Estimates for ideal, clean interfaces

P6/mmm YSi2(10-10) on Fm-3m Ir(110) was studied in ML-estimated r²SCAN+rVV10, where its work of separation (WoS) equals 5.02 J/m².

Within ML-estimated r²SCAN+rVV10, the tetragonal Ag2BaGeS4(001)/rhombohedral AgInO2(01-12) interface is found to have a work of separation (WoS) of 0.79 J/m².

Within ML-estimated r²SCAN+rVV10, P-4m2 InGaSb2(001) [zincblende (100)] on Immm Li2PdO2(011) is found to have a work of separation (WoS) of 0.51 J/m².

Within ML-estimated r²SCAN+rVV10, the fcc Cu(100)/orthorhombic V3B4(001) interface is found to have a work of separation (WoS) of 3.57 J/m².

Pb(001) deposited on LaAlO3(11−20) was studied in ML-estimated r²SCAN+rVV10 (remark: this method failed a lab check: a work of adhesion's change between two substrates), where its interfacial cleavage energy equals 0.45 J/m².

Within ML-estimated r²SCAN+rVV10, P63/m Ti3Se4(10-10) on I4/mmm Sr4P2O(001) (remark: this method failed a lab check: work of separation) is found to have a work of separation (WoS) of 1.08 J/m².

I4/mcm Ta2Ni(110) on I4/mcm TiSb2(101) was studied in ML-estimated r²SCAN+rVV10, where its work of separation (WoS) equals 3.46 J/m².

Within ML-estimated r²SCAN+rVV10, the tetragonal CuAu(110)/orthorhombic Ru4Si3(001) interface is found to have a work of separation (WoS) of 3.1 J/m².

the cubic FeRh(100)/rutile IrO2(110) interface was studied in ML-estimated r²SCAN+rVV10, where its work of separation (WoS) equals 4.52 J/m².

Within ML-estimated r²SCAN+rVV10, the cubic NbO(100)/orthorhombic PtGeSe(010) interface (remark: this method failed a lab check: work of separation) is found to have a work of separation (WoS) of 2.58 J/m².

the fcc Pd(111)/tetragonal RuIn3(001) interface was studied in ML-estimated r²SCAN+rVV10 (remark: this method failed a lab check: work of separation), where its work of separation (WoS) equals 2.89 J/m².

the monoclinic Cu2SiS3(010)/pyrochlore Gd2Sn2O7(110) interface was studied in ML-estimated r²SCAN+rVV10, where its work of separation (WoS) equals 0.98 J/m².

Within ML-estimated r²SCAN+rVV10, P63/mmc Ti3Al(0001) on Cmcm Ta3N5(110) (remark: this method failed a lab check: work of separation) is found to have a work of separation (WoS) of 3.42 J/m².

the cubic RbBr(100)/Ruddlesden-Popper Ba2ZrS4(001) interface was studied in ML-estimated r²SCAN+rVV10, where its work of separation (WoS) equals 0.56 J/m².

the pyrite-type PdAs2(110)/orthorhombic CaZrO3(010) interface was studied in ML-estimated r²SCAN+rVV10 (remark: this method failed a lab check: work of separation), where its work of separation (WoS) equals 0.74 J/m².

Within ML-estimated r²SCAN+rVV10, the orthorhombic NiGe(101)/rhombohedral NaErS2(10-11) interface (remark: this method failed a lab check: work of separation) is found to have a work of separation (WoS) of 1.02 J/m².